Estimates, from a fitted model

# ML-estimated phonon thermal conductivity [W m⁻¹ K⁻¹]; ML-estimated volume per atom V₀ [Å³]; ML-estimated Debye temperature [K]; ML-estimated microhardness [GPa]; ML-estimated energy of formation [eV/atom]
Mg2EuAs2, 4.92 24.5 310 4.44 -1.1
tetragonal CuMgSe2 (space group I-42d), 3.78 22.6 230 1.47 -0.79
CaNi2Ge2, 5.2 16.62 320 4.12 -0.55
Ti0.8236V0.0433Os1.463Sb, 4.55 17.09 290 7.3 -0.35
Ag5Dy2In3Te10, 0.494 29.7 160 1.21 -0.59
ZnAg2GeSe4, 0.492 24.4 200 2.03 -0.39
cubic Pd2CuPt (space group Fm-3m), 4.86 14.07 280 1.73 -0.09
ZrInFe2, 6.3 16.05 350 6.7 -0.26
SrSe0.7S0.3, 7.6 29.3 270 1.96 -2.4
Ba2Cd4FeSb4As, 0.89 28.5 180 2.24 -0.53
SnCrS3, 2.58 20.1 270 2.73 -0.72
ScOsSn, 6.3 18.38 310 6.0 -0.57
In6FeTe2, 1.05 25.3 180 1.84 -0.17
SmPd0.0468Ni0.7332Bi2.08, 1.41 25.0 180 2.12 -0.63
Sr3Al0.99Ga0.01Sb3, 1.08 33.7 220 2.54 -1.0
Sr5Ga2As6, 1.35 27.4 260 3.58 -1.1
Gd2Sb2SI2O4, 2.22 21.3 220 2.47 -2.1
BaRh2Al2, 4.70 20.9 260 4.94 -0.72
SiSbS3, 2.00 23.9 230 1.34 -0.55
TiCuOs2, 10.9 13.86 360 6.7 -0.28
Pb0.94Ge0.06S, 1.21 26.0 190 0.71 -0.49
Cd3Ag2S4, 1.16 22.8 200 1.01 -0.52
rhombohedral NaNd0.5La0.5S2 (space group R-3m), 1.98 24.8 290 2.07 -2.1
Yb0.94Ru0.05Fe3.95Sb12.07, 1.22 22.2 290 4.19 -0.19